In0.3125Ga0.6875As/In0.5625Al0.4375As heterojunction on a (001) In0.25Al0.75As substrate by ML-HSE06 with spin–orbit coupling (remark: this method failed a lab check) -> CBO (In0.5625Al0.4375As relative to In0.3125Ga0.6875As) 0.37 eV
In0.4375Ga0.5625P/AlAs0.3125P0.6875 on GaAs(001) by ML-HSE06 with spin–orbit coupling (remark: this method failed a lab check) -> CBO (AlAs0.3125P0.6875 relative to In0.4375Ga0.5625P) -0.38 eV
Al0.0625Ga0.9375As0.4375Sb0.5625/In0.6875Al0.25Ga0.0625As0.5P0.5 on InP(001) by ML-HSE06 with spin–orbit coupling (remark: this method failed a lab check) -> CBO (In0.6875Al0.25Ga0.0625As0.5P0.5 relative to Al0.0625Ga0.9375As0.4375Sb0.5625) -0.15 eV
In0.9375Ga0.0625P/Al0.5625Ga0.4375As0.125Sb0.875 heterojunction on a (110) GaSb substrate by ML-HSE06 with spin–orbit coupling (remark: this method failed a lab check) -> CBO (Al0.5625Ga0.4375As0.125Sb0.875 relative to In0.9375Ga0.0625P) 1.09 eV
CdTe/Cd0.4375Mg0.5625Se heterojunction on a (001) InP substrate by ML-HSE06 with spin–orbit coupling (remark: this method failed a lab check) -> CBO (Cd0.4375Mg0.5625Se relative to CdTe) -0.12 eV
GaAs0.5Sb0.5/In0.25Al0.75As0.8125Sb0.1875 heterojunction on a (001) GaAs substrate by ML-HSE06 with spin–orbit coupling (remark: this method failed a lab check) -> CBO (In0.25Al0.75As0.8125Sb0.1875 relative to GaAs0.5Sb0.5) -0.09 eV
GaSb/In0.5625Al0.3125Ga0.125As0.875Sb0.125 heterojunction on a (001) InAs0.625Sb0.375 substrate by ML-HSE06 with spin–orbit coupling (remark: this method failed a lab check) -> CBO (In0.5625Al0.3125Ga0.125As0.875Sb0.125 relative to GaSb) -0.43 eV
Al0.5625Ga0.4375As/ZnSe0.9375Te0.0625 heterojunction on a (110) Ge substrate by ML-HSE06 with spin–orbit coupling (remark: this method failed a lab check) -> CBO (ZnSe0.9375Te0.0625 relative to Al0.5625Ga0.4375As) -0.34 eV
In0.25Al0.3125Ga0.4375N/GaN on Al0.1875Ga0.8125N(10−10) by ML-HSE06 with spin–orbit coupling (remark: this method failed a lab check) -> CBO (GaN relative to In0.25Al0.3125Ga0.4375N) 0.31 eV
In0.375Ga0.625N/AlN on GaN(10−10) by ML-HSE06 with spin–orbit coupling (remark: this method failed a lab check) -> CBO (AlN relative to In0.375Ga0.625N) 1.72 eV
InAs/In0.375Al0.625As heterojunction on a (001) InP substrate by ML-HSE06 with spin–orbit coupling (remark: this method failed a lab check) -> CBO (In0.375Al0.625As relative to InAs) 0.87 eV
Al0.8125Ga0.1875Sb/Hg0.5Zn0.3125Cd0.0625Mg0.125S on Zn0.5625Cd0.4375Se(001) by ML-HSE06 with spin–orbit coupling (remark: this method failed a lab check) -> CBO (Hg0.5Zn0.3125Cd0.0625Mg0.125S relative to Al0.8125Ga0.1875Sb) -1.00 eV
ZnS0.125Se0.875/In0.4375Al0.5625As0.375P0.625 heterojunction on a (110) GaAs substrate by ML-HSE06 with spin–orbit coupling (remark: this method failed a lab check) -> CBO (In0.4375Al0.5625As0.375P0.625 relative to ZnS0.125Se0.875) 0.10 eV
Ge0.96875Sn0.03125/GaAs0.5Sb0.5 on InP(001) by ML-HSE06 with spin–orbit coupling (remark: this method failed a lab check) -> CBO (GaAs0.5Sb0.5 relative to Ge0.96875Sn0.03125) 0.35 eV
AlAs0.5P0.5/Al0.25Ga0.75As0.25P0.75 heterojunction on a (001) GaAs substrate by ML-HSE06 with spin–orbit coupling (remark: this method failed a lab check) -> CBO (Al0.25Ga0.75As0.25P0.75 relative to AlAs0.5P0.5) 0.22 eV
In0.5Ga0.5P/In0.4375Ga0.5625P heterojunction on a (001) In0.5Ga0.5P substrate by ML-HSE06 with spin–orbit coupling (remark: this method failed a lab check) -> CBO (In0.4375Ga0.5625P relative to In0.5Ga0.5P) 0.03 eV